- titanium vanadium oxide TiVO4 (I41md, tetragonal): ML-r2SCAN (remark: without LO-TO splitting) highest zone-center phonon 800 cm-1
- gadolinium beryllium titanium oxide Gd2BeTiO6 (P21/c, monoclinic): ML-r²SCAN+U (remark: without LO-TO splitting) highest zone-center phonon 780 cm-1